Rough figures, taken from calculations and perturbed at random.

We report the approximate HSE06 segregation energy E_seg from the Si₀.₅Ge₀.₅ interior for H_i at the Si₀.₅Ge₀.₅/Si(111) heterointerface (1.95 × 10¹⁴ atoms per square centimeter) (remark: the alloy is an ordered stand-in) as about 0.00 eV.
The approximate r2SCAN number for the most negative segregation energy of Ni-doped hcp-Co at 700 K is 0.1 eV.
Within approximate r2SCAN, the minimum energy found with respect to the nearest pair for charge -1 and defect–defect distance 3.3 Å for the complex formed by carbon incorporated on the nitrogen sublattice and germanium incorporated on the silicon sublattice (C_{N}–Ge_{Si}) in beta-Si₃N₄ (P6₃/m, No. 176) comes to about 0.18 eV.
Modelling the complex formed by scandium incorporated on the zirconium sublattice and tantalum incorporated on the zirconium sublattice (Sc_{Zr}–Ta_{Zr}) in monoclinic ZrO₂ with approximate HSE06, one finds that the pairing energy (positive = bound) for neutral defects is 4.09 eV.
For reference, the approximate r2SCAN+rVV10 with HSE06 band edges valence-band offset (Ga₂Te₅ minus ScF₃) for I4/m Ga₂Te₅ (121) on a Pm-3m ScF₃ (100) substrate is 5.5 eV.
Density functional theory with approximate HSE06 puts the (+3/+2) triple donor level above the valence band for the complex formed by scandium incorporated on the magnesium sublattice and titanium incorporated on the magnesium sublattice (Sc_{Mg}–Ti_{Mg}) in MgO at 3.1 eV.
Within approximate r2SCAN, the change in the band discontinuities ΔE_v and ΔE_c (Al₀.₂₅Ga₀.₇₅As minus GaAs) for an interstitial chlorine atom at the interface of Al₀.₂₅Ga₀.₇₅As grown on (001)-oriented GaAs (1.56 × 10¹⁴ atoms per square centimeter) comes to about 0.0 eV.
The entry for the complex formed by germanium incorporated on the silicon sublattice and phosphorus incorporated on the silicon sublattice (Ge_{Si}–P_{Si}) in low quartz (SiO₂) records the approximate PBE0 pairing energy (positive = bound) for Ge_{Si}× + P_{Si}• → (Ge_{Si}-P_{Si})• as about 0.1 eV.
The table lists the approximate r2SCAN+rVV10 unrelaxed W_sep for monolayer Sb2Te3 on AuIn2(111) as 1.0 J m-2.
Method: approximate r2SCAN; property: minimum energy found with respect to the nearest pair for charge -1 and defect–defect distance 4.17 Å; structure: the complex formed by nitrogen incorporated on the oxygen sublattice and titanium incorporated on the hafnium sublattice (N_{O}–Ti_{Hf}) in HfZrO₄ (Pc, No. 7, ordered alloy); value: 0.14 eV.
We consider a Σ5(310) grain boundary in Mo with C for its tight atom, for which the approximate r2SCAN segregation energy per defect is -2.30 eV.
The short answer is that the approximate r2SCAN (VASP, relaxed) change in electron Schottky barrier height for In for Si in plane 2 (site 1, with 1 Hf and 4 Si as neighbours) at a contact of amorphous Hf0.50Si0.50 on Si, sample 3 is 0.2 eV.
